Estimated by a model fitted to DFT

Crystal; Symmetry; System; Method; Remark; Result
silicon; -; Ge_Si-Pt_Si complex; estimated HSE06; shallow levels aren't counted; ε(+1/0) measured down from the conduction band edge 0.8 eV
hexagonal La2O3; -; nearest-neighbor pair of substitutional Sn on the La sublattice and C in place of one La atom; ML-estimated HSE06; -; defect-pair binding energy for C_La(-5) + Sn_La(-1) → C_La–Sn_La(-6) 0.48 eV
α-Al2O3; -; Cu_Al substitution next to La replacing an Al atom; ML-predicted HSE06; -; complex binding energy with E_F at the conduction band's bottom 0.35 eV
β-Ga2O3; -; nearest-neighbor pair of an extra, interstitial potassium atom and a beryllium atom occupying a gallium site; ML-HSE06; shallow levels aren't counted; +1/0 charge-state transition energy above the VBM 0.68 eV
fluorite CaF2; -; complex of As on the F site and interstitial F; ML-HSE06; -; complex binding energy, As_F(-1) + F_i(-1) → As_F–F_i(-2) 0.21 eV
monoclinic HfO2; P21/c; nearest-neighbor pair of interstitial nickel and lanthanum on the hafnium site; ML-HSE06; -; binding energy of the pair in charge state +2 1.02 eV
bulk hexagonal BN; -; one F atom in place of a host N atom paired with a vacancy left by a missing N atom at nearest-neighbour distance; estimated HSE06; -; binding energy with pair and constituents neutral 1.25 eV
cubic Sc2O3; Ia-3; F at an interstitial site directly beside the Br-on-O substitution; ML-estimated HSE06; shallow levels aren't counted; +3/+2 thermodynamic level (from VBM) 0.2 eV
wurtzite GaN; -; complex of the Ge-on-Ga substitution and an interstitial Cr atom at nearest-neighbour separation; estimated HSE06; shallow levels aren't counted; ε(+3/+2) − E_V 1.09 eV
InGaZnO4; P2/m; substitutional Mg on the Zn site in the first coordination shell of a single Re atom replacing Ga, an ordered alloy; ML-estimated HSE06; -; binding energy with the Fermi level at the conduction band's bottom 0.04 eV
zinc-blende SiGe; F-43m; extra, interstitial Cu atom next to an extra, interstitial H atom, an ordered alloy; ML-HSE06; -; neutral complex dissociation energy 1.78 eV
4H-SiC; P63mc; Sb occupying one C site immediately neighbouring an extra Co atom between lattice sites; ML-predicted HSE06; shallow levels aren't counted; transition level for +1/0 relative to the VBM 2.43 eV